Machine-learning estimates, not calculations

orthorhombic CoGe2(201)/tetragonal Hf2Ge(211) junction; ML-predicted r²SCAN+rVV10; separation work: 3.04 J m-2
Pm-3m AuZn(100) on Pnma PbBr2(001); ML-predicted r²SCAN+rVV10 (remark: this method failed a lab check: work of separation); separation work: 0.58 J m-2
cubic PdCu3(110)/cubic LaZn(100) junction; ML-predicted r²SCAN+rVV10; separation work: 3.44 J m-2
MAX-phase Ti2GaN(10-11)/rhombohedral Ni3Se2(10-11) junction; ML-predicted r²SCAN+rVV10; separation work: 2.04 J m-2
Pm-3m MgAu(100) on P63/mmc Nb4AlC3(0001); ML-predicted r²SCAN+rVV10; separation work: 3.17 J m-2
sulvanite-type Cu3TaTe4(110)/monoclinic XeF4(10-2) junction; ML-predicted r²SCAN+rVV10; separation work: 1.52 J m-2
rutile-type RuO2(101)–Fe(110) interface; ML-predicted r²SCAN+rVV10 (remark: this method has passed no lab check, and failed one on pairs that react); ideal work of separation (W_sep): 3.77 J m-2
tetragonal ZrO2(101)/trigonal HfSe2(0001) junction; ML-predicted r²SCAN+rVV10; separation work: 0.48 J m-2
tetragonal Ta2Ni(211)/cubic TiC(100) junction; ML-predicted r²SCAN+rVV10; separation work: 3.85 J m-2
P63/mmc Os(10-11) on P-31m Ta2N(0001); ML-predicted r²SCAN+rVV10; separation work: 7.3 J m-2
P-31m CaSb2O6(11-20) on Pnma BaI2(001); ML-predicted r²SCAN+rVV10; separation work: 0.66 J m-2
cubic YN(100)/tetragonal RuIn3(101) junction; ML-predicted r²SCAN+rVV10; separation work: 1.21 J m-2
MoSi2-type TaNi2(001)/tetragonal Ta3B2(110) junction; ML-predicted r²SCAN+rVV10; separation work: 5.02 J m-2
P63mc Ru7B3(0001) on Pnma CaH2(100); ML-predicted r²SCAN+rVV10 (remark: this method failed a lab check: work of separation); separation work: 2.79 J m-2
trigonal TiTe2(0001)/orthorhombic RuP2(010) junction; ML-predicted r²SCAN+rVV10 (remark: this method failed a lab check: work of separation); separation work: 0.52 J m-2
cubic LaPb3(100)/bcc W(110) junction; ML-predicted r²SCAN+rVV10; separation work: 2.59 J m-2